Machine-learning estimates, not calculations

cubic Ir(100)/monoclinic Ni3Sn4(100) stack
functional: ML-predicted r²SCAN+rVV10
ideal work of separation: 3.86 J/m²

Pm-3m YPt3(111) on Pnma Ca2SiO4(010)
functional: ML-predicted r²SCAN+rVV10
remark: this method failed a lab check: work of separation
ideal work of separation: 1.42 J/m²

cubic Mo3Ga(110)/monoclinic Pt3Si(11-1) stack
functional: ML-predicted r²SCAN+rVV10
ideal work of separation: 4.74 J/m²

P63/mmc Ti3Al(0001) on P4/nmm AcOCl(001)
functional: ML-predicted r²SCAN+rVV10
remark: this method failed a lab check: work of separation
ideal work of separation: 0.75 J/m²

cubic BaNbO3(100)/fcc Pd(111) stack
functional: ML-predicted r²SCAN+rVV10
ideal work of separation: 2.78 J/m²

Fm-3m Cu(100) on P-3m1 CaMg2N2(10-11)
functional: ML-predicted r²SCAN+rVV10
remark: this method failed a lab check: work of separation
ideal work of separation: 1.32 J/m²

Fm-3m Th(100) on Pnma Co2Si(001)
functional: ML-predicted r²SCAN+rVV10
ideal work of separation: 3.86 J/m²

monoclinic TaON(100)/cubic Y2Ti2O7(100) stack
functional: ML-predicted r²SCAN+rVV10
ideal work of separation: 1.88 J/m²

tetragonal TiAl(101)/rhombohedral MgAl2Se4(0001) stack
functional: ML-predicted r²SCAN+rVV10
remark: this method failed a lab check: work of separation
ideal work of separation: 0.47 J/m²

cubic ZnSe(110)/defect chalcopyrite ZnAl2Te4(100) stack
functional: ML-predicted r²SCAN+rVV10
ideal work of separation: 0.18 J/m²

anti-Ruddlesden-Popper Ca4P2O(001)/hexagonal GdInO3(10-10) stack
functional: ML-predicted r²SCAN+rVV10
ideal work of separation: 1.98 J/m²

zircon-type HfSiO4(100)/orthorhombic YF3(010) stack
functional: ML-predicted r²SCAN+rVV10
ideal work of separation: 0.84 J/m²

P63/mmc Nb2AlC(0001) on Fddd TiSi2(010)
functional: ML-predicted r²SCAN+rVV10
ideal work of separation: 4.26 J/m²

rock-salt PaAs(100)/cubic LaZn(100) stack
functional: ML-predicted r²SCAN+rVV10
ideal work of separation: 1.85 J/m²

γ′-Cu3Al(100)/C15 YNi2(111) stack
functional: ML-predicted r²SCAN+rVV10
ideal work of separation: 3.23 J/m²

Co(0001)/WO3(−101) (monoclinic tungsten trioxide structure)
functional: ML-predicted r²SCAN+rVV10
remark: this method failed a lab check: a work of adhesion's change between two substrates
ideal work of separation: 1.04 J/m²